compound; functional; remark; unrelaxed W_sep [J/m2]
largely disordered RuCa–a-HfO2 interface, with 7 interfacial O atoms per nm²; ML-r2SCAN meta-GGA; a learned potential made the glass; 3.36
OsV on amorphous HfO2; ML-r2SCAN meta-GGA; a learned potential made the glass; 3.10
Cd–a-ZrO2 interface; ML-r2SCAN meta-GGA; a learned potential made the glass; 0.42
MoSr–a-HfO2 interface, with 7 interfacial O atoms per nm²; ML-r2SCAN meta-GGA; a learned potential made the glass; 2.74